Estimates, from a fitted model

Columns: ML-estimated thermal conductivity [W/(m K)]; ML-estimated ΔH_f [eV/atom]; ML-estimated highest phonon frequency [cm⁻¹]
N0.95Si0.05 is 2.0 0.29 2526
MnS3F is 2.1 -0.96 562
Ga5FeIr is 2.6 -0.33 287
MoTiAg2O6 is 1.1 -1.82 869
GaBr3O9 is 1.9 -0.33 890
ordered Cs1.5Na0.5Te is 0.58 -1.21 136
NiPtAs2 is 19 -0.39 274
Sn0.7Ge0.3Se is 0.9 -0.42 206
Gd2.95Pb0.05Fe5O12 is 4.3 -2.53 730
Zr2Dy2K4O9 is 2.1 -3.14 688
NdH6F3O3 is 1.4 -2.04 3023
Cd4CsP3 is 1.4 -0.30 264
Ca3Mg3H2C6S19 is 1.8 -0.73 1611
NiMnS is 3.8 -0.61 321
MnAsSe3 is 3.4 -0.42 292
strontium hexafluorosilicate (SrSiF6) (R-3, rhombohedral) is 2.4 -3.81 732